# Values estimated by a neural network for real and hypothetical materials (not simulated directly)

ML-r2SCAN meta-GGA run on HgTiMoO6 in #60, (110) surface finished: ionization energy = 7.71 eV
ML-r2SCAN meta-GGA run on Nd3InSe6 in P21212, (310) surface (remark: 4f levels left out) finished: ionization energy = 5.42 eV
ML-r2SCAN meta-GGA run on Bi2ZnS4 in Fd-3m, (211) surface finished: ionization energy = 5.34 eV
ML-r²SCAN+rVV10 run on Mg2TeSe in #59, (001) surface finished: ionization energy = 5.36 eV
ML-r2SCAN meta-GGA run on BiMoO4Cl in #29, (010) surface finished: ionization energy = 8.15 eV
ML-r2SCAN meta-GGA run on Zn3SeS2 in #9, (101) surface finished: ionization energy = 6.21 eV
ML-r²SCAN+rVV10 run on Dy2(TiN2)3 in C2/m, (021) surface (remark: 4f levels left out) finished: ionization energy = 4.33 eV
ML-r²SCAN+U run on Fe2V3O6 in #12, (40-3) surface finished: ionization energy = 3.31 eV
ML-r2SCAN meta-GGA run on GeCN3H6I3 in #14, (010) surface finished: ionization energy = 5.98 eV
ML-r2SCAN meta-GGA run on MgZnCd8S10 in I-4, (120) surface finished: ionization energy = 6.26 eV
ML-r2SCAN meta-GGA run on In2AsP in #160, (11-20) surface finished: ionization energy = 5.23 eV
ML-r2SCAN meta-GGA run on Cu2MnHfS4 in #33, (100) surface finished: ionization energy = 5.52 eV
ML-r2SCAN meta-GGA run on Cs3Bi2Nb3O12 in #173, (11-20) surface finished: ionization energy = 5.24 eV
ML-r2SCAN meta-GGA run on La4ZnSiAg2Se4S6 in P21/m, (001) surface finished: ionization energy = 5.66 eV
ML-r²SCAN+rVV10 run on SrS in P63mc, (10-10) surface finished: ionization energy = 4.60 eV
ML-r2SCAN meta-GGA run on Mn3CuO7 in #11, (20-1) surface finished: ionization energy = 6.79 eV
ML-r²SCAN+rVV10 run on BaI2 in P-3m1, (0001) surface finished: ionization energy = 7.14 eV
ML-r2SCAN meta-GGA run on Co2DyO4 in #74, (001) surface (remark: 4f levels left out) finished: ionization energy = 4.77 eV
ML-r2SCAN meta-GGA run on Ca3Y2Si3O12 in #230, (110) surface finished: ionization energy = 5.06 eV
ML-r2SCAN meta-GGA run on SrCaAl4O8 in #44, (141) surface finished: ionization energy = 5.68 eV
ML-r2SCAN meta-GGA run on Sr4GaV2Si3O12I in Cc, (010) surface finished: ionization energy = 3.34 eV
ML-r2SCAN meta-GGA run on Mg2ZnFe4Mo6O24 in #2, (100) surface finished: ionization energy = 4.56 eV
ML-r²SCAN+rVV10 run on Na2SiGeSe5 in #11, (010) surface finished: ionization energy = 5.41 eV
ML-r²SCAN+rVV10 run on Ba6BiAs2P in P21/c, (111) surface finished: ionization energy = 2.59 eV